Estimates for ideal, clean interfaces

film of HfS3 (001) on IrF3 (01-12) by surrogate r2SCAN+rVV10 => ideal work of separation 0.6 J m-2
film of PtSe2 (0001) on Mo3Ge (100) by surrogate r2SCAN+rVV10 => ideal work of separation 2.05 J m-2
film of MnPt (001) on Mo (110) by surrogate r2SCAN+rVV10 => ideal work of separation 4.47 J m-2
Fm-3m PtSn2(110) on R3m NiS(11-20) by surrogate r2SCAN+rVV10 => ideal work of separation 1.07 J m-2
film of Ru (0001) on S-terminated Ti2SC (0001) by surrogate r2SCAN+rVV10 (remark: this method has passed no lab check, and failed one on pairs that react) => ideal work of separation 2.49 J m-2
film of Pb (111) on RuO2 (101) by surrogate r2SCAN+rVV10 (remark: this method has passed no lab check, and failed one on pairs that react) => ideal work of separation 1.1 J m-2
film of Li (111) on LiI (100) by surrogate r2SCAN+rVV10 (remark: this method failed a lab check: work of separation) => ideal work of separation 0.39 J m-2
film of BiTaO4 (110) on SnO2 (100) by surrogate r2SCAN+rVV10 => ideal work of separation 1.77 J m-2